Approximate values from a learned model for possibly hypothetical materials:

Calculations on a film of amorphous GeN0.19O1.71 on Ge with ML-r2SCAN with hybrid band edges (remark: a learned potential made the glass; this method failed a lab check) yield an electron injection barrier of 1.20 eV.
Calculations on a film of amorphous SiNbO4 on SiGe with ML-r2SCAN with hybrid band edges (remark: a learned potential made the glass; this method failed a lab check) yield an electron injection barrier of 0.99 eV.
With ML-r2SCAN with hybrid band edges, we obtain for a film of amorphous Sc0.9Hf0.1O1.55 on GaN (remark: a learned potential made the glass; this method failed a lab check) an electron injection barrier of 1.70 eV.
With ML-r2SCAN with hybrid band edges, we obtain for a film of amorphous Sc0.6Al0.4O1.5 on InGaP2 (remark: a learned potential made the glass; this method failed a lab check) an electron injection barrier of 2.17 eV.
Calculations on a film of amorphous Hf0.3Si0.7O2 on InGaAs2 with ML-r2SCAN with hybrid band edges (remark: a learned potential made the glass; this method failed a lab check) yield an electron injection barrier of 4.18 eV.
Calculations on a film of amorphous La0.6Dy0.4O1.5 on 4H-SiC with ML-r2SCAN with hybrid band edges (remark: a learned potential made the glass; this method failed a lab check; 4f levels left out) yield an electron injection barrier of -0.06 eV.
Calculations on a film of amorphous Ga0.6Ca0.4O1.11N0.12 on InGaP2 with ML-r2SCAN with hybrid band edges (remark: a learned potential made the glass; this method failed a lab check) yield an electron injection barrier of 0.70 eV.
With ML-r2SCAN with hybrid band edges, we obtain for a film of amorphous Dy2Si2O7 on GaN (remark: a learned potential made the glass; this method failed a lab check; 4f levels left out) an electron injection barrier of 2.78 eV.